Estimated by a model fitted to DFT

estimated r2SCAN gives P migration by the interstitial mechanism in CdTe (space group F-43m) (zinc-blende, charge +1) a migration energy of 0.58 eV.